# Neural-network predictions for possibly hypothetical materials

- amorphous Si65Sr35 oxynitride with 60% N: ML-r²SCAN+rVV10 (remark: a learned potential made the glass) density (d) 3.55 g cm⁻³
- cubic NaYRuH6 (space group No. 216), Va_Y: ML-DD-RSH-CAM (remark: further charges may be stable) acceptor ionization energy (-/0) 2.41 eV
- tetragonal KCo14Sn2 (space group No. 123): ML-r2SCAN meta-GGA ΔEf 0.06 eV/atom
- tetragonal Ba7In10Ni6Pt10 (space group No. 82): ML-r2SCAN meta-GGA ΔEf -0.57 eV/atom
- hexagonal Zn2TiO3 (space group No. 187): ML-r²SCAN+U ΔEf -2.09 eV/atom
- amorphous Zr77Ti23 oxide: ML-r²SCAN with HSE06's shift (remark: a learned potential made the glass; this method failed a lab check) estimated optical band gap (Tauc) 4.40 eV
- LaLuO3/Ba0.5Pb0.5HfO3 grown on BaSn0.5Ti0.5O3(001): an ML model of a dielectric-dependent hybrid+SOC (remark: this method failed a lab check) valence band step from Ba0.5Pb0.5HfO3 to LaLuO3 0.07 eV
- crystalline TiW on amorphous ZrO2: ML-r2SCAN meta-GGA (remark: a learned potential made the glass; this method failed a lab check) EWF 3.72 eV
- rhombohedral Hf5As2S4 (space group No. 166): ML-r²SCAN+rVV10 estimated band gap Eg 0.00 eV
- CuZn(110)/1L-SnS2 junction: ML-r²SCAN+rVV10 with HSE06 band edges (remark: this method failed a lab check) Schottky barrier Φn 0.66 eV
- trigonal Nd14O20Se (space group No. 147): ML-r²SCAN+U (remark: without LO-TO splitting) highest phonon wavenumber at q = 0 (without LO–TO splitting) 582 1/cm
- AuGaSiO5 (space group C2/m): ML-r2SCAN meta-GGA effective mass of a hole (m*h) 2.63 m0